Properties predicted by machine learning for possibly hypothetical materials (not first-principles results)

We ran ML-r²SCAN+rVV10 with HSE06 band edges on the Ru(10-10)/1L PtSe2 contact (remark: this method failed a lab check) and found that its φBn is 1.32 eV.

When the Mg(10-10)/1L SnO contact is calculated with ML-r²SCAN+rVV10 with HSE06 band edges (remark: this method failed a lab check), the φBn is 1.48 eV.

We ran ML-r²SCAN+rVV10 with HSE06 band edges on the Pt(100)/1L arsenene contact (remark: this method failed a lab check) and found that its φBn is 0.92 eV.

When the Rh(111)/1L SnS contact is calculated with ML-r²SCAN+rVV10 with HSE06 band edges (remark: this method failed a lab check), the φBn is 0.78 eV.

When monolayer SnO on TiSe2 is calculated with ML-r²SCAN+rVV10 with HSE06 band edges (remark: this method failed a lab check), the φBn is 3.02 eV.

When monolayer h-BN on CoSi2(111) is calculated with ML-r²SCAN+rVV10 with HSE06 band edges (remark: this method failed a lab check), the φBn is 3.82 eV.

When monolayer BiOCl on AuIn2(111) is calculated with ML-r²SCAN+rVV10 with HSE06 band edges (remark: this method failed a lab check), the φBn is -0.29 eV.

We ran ML-r²SCAN+rVV10 with HSE06 band edges on the Mo(100)/1L MoSe2 contact (remark: this method failed a lab check) and found that its φBn is 0.75 eV.

When the Au(111)/1L α-In2Se3 (octahedral In down) contact is calculated with ML-r²SCAN+rVV10 with HSE06 band edges (remark: this method failed a lab check), the φBn is -0.43 eV.

We ran ML-r²SCAN+rVV10 with HSE06 band edges on the 1T-TaSe2/1L HfSe2 contact (remark: this method failed a lab check) and found that its φBn is 0.32 eV.

When the Rh(100)/1L SnO contact is calculated with ML-r²SCAN+rVV10 with HSE06 band edges (remark: this method failed a lab check), the φBn is 2.08 eV.

When the Ti(11-20)/1L phosphorene contact is calculated with ML-r²SCAN+rVV10 with HSE06 band edges (remark: this method failed a lab check), the φBn is 1.13 eV.

When the CoSi2(111)/1L MoSSe (Se side down) contact is calculated with ML-r²SCAN+rVV10 with HSE06 band edges (remark: this method failed a lab check), the φBn is 1.41 eV.

We ran ML-r²SCAN+rVV10 with HSE06 band edges on the Ta2Se/1L PdSe2 contact (remark: this method failed a lab check) and found that its φBn is 0.60 eV.

We ran ML-r²SCAN+rVV10 with HSE06 band edges on the Cd(10-10)/1L BiOI contact (remark: this method failed a lab check) and found that its φBn is -0.42 eV.

When the Ta(110)/1L PdS2 contact is calculated with ML-r²SCAN+rVV10 with HSE06 band edges (remark: this method failed a lab check), the φBn is 1.31 eV.

When monolayer MoSSe (Se side down) on Mo(111) is calculated with ML-r²SCAN+rVV10 with HSE06 band edges (remark: this method failed a lab check), the φBn is 0.78 eV.

We ran ML-r²SCAN+rVV10 with HSE06 band edges on the graphite/1L Bi2Se3 contact (remark: this method failed a lab check) and found that its φBn is -0.61 eV.

We ran ML-r²SCAN+rVV10 with HSE06 band edges on the Ta(100)/1L GaTe contact (remark: this method failed a lab check) and found that its φBn is 1.23 eV.

When the Tl(0001)/1L h-BN contact is calculated with ML-r²SCAN+rVV10 with HSE06 band edges (remark: this method failed a lab check), the φBn is 2.17 eV.

We ran ML-r²SCAN+rVV10 with HSE06 band edges on the In(001)/1L WSi2N4 contact (remark: this method failed a lab check) and found that its φBn is 0.88 eV.

When monolayer PtSe2 on AuAl2(111) is calculated with ML-r²SCAN+rVV10 with HSE06 band edges (remark: this method failed a lab check), the φBn is 0.88 eV.

When the Sb(0001)/1L WSi2N4 contact is calculated with ML-r²SCAN+rVV10 with HSE06 band edges (remark: this method failed a lab check), the φBn is 1.22 eV.

We ran ML-r²SCAN+rVV10 with HSE06 band edges on the Fe(110)/1L ZrSe2 contact (remark: this method failed a lab check) and found that its φBn is 0.31 eV.

When the TaN(110)/1L Bi2Te3 contact is calculated with ML-r²SCAN+rVV10 with HSE06 band edges (remark: this method failed a lab check), the φBn is -0.68 eV.

We ran ML-r²SCAN+rVV10 with HSE06 band edges on monolayer ZrS3 on MoSi2(110) (remark: this method failed a lab check) and found that its φBn is 0.10 eV.

We ran ML-r²SCAN+rVV10 with HSE06 band edges on the Sc(0001)/1L HfSe2 contact (remark: this method failed a lab check) and found that its φBn is 0.16 eV.

When the Ta2Se/1L MoSSe (Se side down) contact is calculated with ML-r²SCAN+rVV10 with HSE06 band edges (remark: this method failed a lab check), the φBn is 0.41 eV.

When the TiN(110)/1L ZrNCl contact is calculated with ML-r²SCAN+rVV10 with HSE06 band edges (remark: this method failed a lab check), the φBn is -0.17 eV.

We ran ML-r²SCAN+rVV10 with HSE06 band edges on the CoSi2(110)/1L PtS2 contact (remark: this method failed a lab check) and found that its φBn is 1.10 eV.

When the TiTe2/1L GaSe contact is calculated with ML-r²SCAN+rVV10 with HSE06 band edges (remark: this method failed a lab check), the φBn is 1.58 eV.

We ran ML-r²SCAN+rVV10 with HSE06 band edges on monolayer MoSi2N4 on HfTe2 (remark: this method failed a lab check) and found that its φBn is 1.24 eV.